Properties predicted by machine learning for materials that may not exist (not calculations):

When amorphous Sn63Hf18S10Fe9 oxide is calculated with ML-DFT-r2SCAN (remark: a learned potential made the glass), the static dielectric constant is 14.

When silver-site strontium in AgCuZnSiTe4 [I-4] (at the allowed chemical potentials that minimize its formation energy) is calculated with ML-r²SCAN+rVV10 with HSE06 band edges (remark: further charges may be stable), the formation energy with Fermi level in mid gap is 2.3 eV.

We ran ML-DFT-r2SCAN on the neutral selenium vacancy in PtSe [Pnma] (at the Se-rich extreme) and found that its formation energy is 2.8 eV.

We ran ML-DFT-r2SCAN on AlP(110) with a Ti2N overlayer and found that its interface energy is 1.2 J/m².